{"formula": "orthorhombic lithium triborate (LiB3O5)", "sg": "No. 33", "xc": "ML-r2SCANh", "electronic permittivity": 2.51}
{"formula": "cubic cadmium indate (CdIn2O4)", "sg": "No. 227", "xc": "ML-r2SCANh", "electronic permittivity": 3.99}
{"formula": "monoclinic CdAl12Ge3O14", "sg": "No. 4", "xc": "ML-HSE", "electronic permittivity": 3.98}
{"formula": "monoclinic ReK4O4", "sg": "No. 12", "xc": "ML-HSE", "electronic permittivity": 2.96}